Values estimated by a neural network for materials that may not exist (not first-principles results).

Calculations on Cu with Mn in solid solution (500 K) with ML-r²SCAN yield a ΔG_seg at grain boundaries of -0.2 eV.
Calculations on the (111) surface of Bi6Mg3O2N2Se6F2 (P-1) with ML-r²SCAN+rVV10 yield an ionization potential of 5.1 eV.
Calculations on CrPO4·H2O (C2/c) with ML-HSE yield a predicted VBM–CBM gap of 4.5 eV.
Calculations on AgYSc (Cmcm) with ML-r²SCAN yield a formation enthalpy of -0.2 eV atom⁻¹.
With ML-r²SCAN+rVV10, we obtain for the Zn(0001)–monolayer Sb2Te3 interface an unrelaxed work of separation W_sep of 0.5 J m-2.
With ML-HSE, we obtain for a-Sc-Ga-O (cation ratio Sc:Ga = 59:41) (remark: a learned potential made the glass) a predicted energy gap including band tails of 4.7 eV.
With ML-r²SCAN, we obtain for Er2SnO4S (Cmce) an optical permittivity ε_opt of 4.7.
Calculations on the (100) surface of Ti3Cu3Sb4 (Fdd2) with ML-r²SCAN+rVV10 yield a WF of 4.5 eV.